# ML estimates for real and hypothetical materials (not first-principles results)

SrMg2Bi2(0001) deposited on NiPS3(001) by ML-r²SCAN+rVV10 with HSE06 band edges -> VBO (SrMg2Bi2 − NiPS3) 2.57 eV